{"formula": "tetragonal Mg₂Cd₃Se₅", "sg": "No. 119", "case": "lithium-on-cadmium substitution", "xc": "ML-r2SCAN+rVV10 with HSE06 band edges", "remark": "further charges may be stable", "acceptor level (0/−1) above E_v [eV]": 0.44}
{"formula": "cubic ZnSe(110) with a tetragonal BaCu₂O₂(001) overlayer", "xc": "ML-r2SCAN+rVV10 with HSE06 band edges", "valence band offset ΔE_v (positive if lower in ZnSe) [eV]": 0.67}